At the ML-r2SCAN+rVV10 level, monolayer antimonene on Ag(111) shows an unrelaxed interfacial cleavage energy of 0.90 J m-2.
At the ML-r2SCAN+rVV10 level, monolayer PtTe2 on As(0001) shows an unrelaxed interfacial cleavage energy of 0.30 J m-2.
According to ML-r2SCAN+rVV10, monolayer GaS on a Bi(01-12) electrode has an unrelaxed interfacial cleavage energy of 0.27 J m-2.
At the ML-r2SCAN+rVV10 level, monolayer h-BN on MoSi2(110) shows an unrelaxed interfacial cleavage energy of 0.36 J m-2.